# Approximate values from a learned model for known or invented materials (not calculations)

crystal & space group & functional & Fermi-level density of states g(E$_F$) in the presence of SOC [per eV per atom] \\
\hline
monoclinic Mg$_2$Al$_{15}$GaCoIr & Pc, No. 7 & ML-r2SCAN & 0.29 \\
orthorhombic AgSc$_2$GaTe$_4$ & Cmcm, No. 63 & ML-r2SCAN+rVV10 & 0.045 \\